Surrogate-model predictions for known or invented materials (not simulated directly).

We ran ML-r2SCAN+rVV10 shifted to the HSE06 gap on C5H12BaBr2O11P2 (C2/m) and found that its Abbe number is 44.6.

When P42/mnm MgF2(110) on P21/m TiS3(001) is calculated with ML-r2SCAN+rVV10 with HSE06 band edges, the CBM of MgF2 relative to TiS3 is 3.20 eV.